formula & symmetry & functional & remark & result \\
\hline
HfNbSe4Sn2 & P4/mmm & ML-r2SCAN meta-GGA & - & formation energy from the elements -0.7 eV atom⁻¹ \\
monolayer ZrSe2 on ZrSiTe & - & ML-r2SCAN+rVV10 with HSE06 band edges & this method failed a lab check & n-type Schottky barrier height 0.3 eV \\